crystal; symmetry; method; remark; result
Fe2In4Si3O15; P2_1/c, no. 14; ML-HSE06; -; estimated band gap 3.9 eV
K3Na2In4I9 (potassium sodium indium iodide); Immm, no. 71; ML-r2SCAN+rVV10; -; hole effective mass 0.6 m0
Pb(110)–1L ZrNCl interface; -; ML-r2SCAN+rVV10 with HSE06 band edges; this method failed a lab check; barrier height ΦBn 0.1 eV
Zr-terminated orthorhombic perovskite-structured SrZrO3(101)–Zr(0001) interface; -; ML-r2SCAN+rVV10 with HSE06 band edges; -; barrier height ΦBn 1.1 eV